## (10-14) Mg15O16 surface (space group R-3m)
ML-RPBE results
DFT-RPBE CO adsorption energy: -0.88 eV

## C14H10BrN3 (space group Cc)
ML-HSE06 results
estimated energy band gap: 3.42 eV

## interface of PbTiO3 with BiInO3, strained to PbSnO3 (001)
an ML model of a dielectric-dependent hybrid with spin–orbit coupling results
remark: this method failed a lab check
conduction band offset Ec(BiInO3) − Ec(PbTiO3): 0.90 eV

## interface of β-In0.25Al0.75GaO3 with β-Ga0.75Al1.25O3, strained to β-Al0.5Ga1.5O3 (−201)
an ML model of a dielectric-dependent hybrid with spin–orbit coupling results
remark: this method failed a lab check
conduction band offset Ec(β-Al1.25Ga0.75O3) − Ec(β-Al0.75In0.25GaO3): 0.54 eV

## interface of Ba0.5Sr0.5Sn0.5Ti0.5O3 with Na0.5K0.5SbO3, strained to NdScO3 (001)
an ML model of a dielectric-dependent hybrid with spin–orbit coupling results
remark: this method failed a lab check
conduction band offset Ec(K0.5Na0.5SbO3) − Ec(Ba0.5Sr0.5Sn0.5Ti0.5O3): -3.25 eV

## TlFe3AlPb3O12H2 (space group P1)
ML-r²SCAN+U results
ΔHf: -1.61 eV/atom

## (0001) LuSb3O6 surface (space group R-3), from the bulk band edges
ML-r²SCAN results
ionization energy: 5.09 eV

## interface of GaAs with Mg0.875Cd0.125Se, strained to Hg0.6875Zn0.3125S (001)
ML-HSE06 with spin–orbit coupling results
remark: this method failed a lab check
conduction band offset Ec(Cd0.125Mg0.875Se) − Ec(GaAs): 0.39 eV

## ZrRuO4 (space group P2/c), native ruthenium interstitial
ML-DD-RSH-CAM results
remark: further charges may be stable
(1+/0) thermodynamic transition level above the valence band edge: 2.04 eV

## interface of SrZrO3 with NaSbO3, strained to KTa0.5Sb0.5O3 (001)
an ML model of a dielectric-dependent hybrid with spin–orbit coupling results
remark: this method failed a lab check
valence band offset Ev(SrZrO3) − Ev(NaSbO3): 0.27 eV

## ZnGeN2 (space group Pna21), Zn migration by the interstitial mechanism, charge: 2, path: the easiest
ML-HSE06 on a learned potential's paths results
migration energy ΔEm: 0.26 eV

## Rb8I7ClO32 (space group P-1), T/K = 300
ML-r²SCAN results
isotopically pure lattice thermal conductivity: 0.58 W/m·K

## body-centered tetragonal In, Ge at infinite dilution
ML-r²SCAN results
dissolution energy from the elemental solute: 0.75 eV

## glassy Ta31Al24H45 (at.%, 2.288 g/cc)
ML-r²SCAN+rVV10 results
remark: a learned potential made the glass
elastic modulus (E): 157 GPa

## Ba8Rh2H (space group C2/m), (001) surface
an ML model of the study of adsorption in HSE06+D4 (starting from r²SCAN's structures) results
HSE06-D4 adsorption energy of CO: -1.34 eV

## interface of Ge0.09375Si0.90625 with Ge0.4375Si0.5625, strained to Si0.25Ge0.75 (001)
ML-HSE06 with spin–orbit coupling results
remark: this method failed a lab check
valence band offset Ev(Si0.90625Ge0.09375) − Ev(Si0.5625Ge0.4375): -0.16 eV